Surrogate-model predictions

ML-predicted r2SCAN predicts that Nb interstitial migration in orthorhombic YF3 (q=+5) has a migration barrier of 2.48 eV.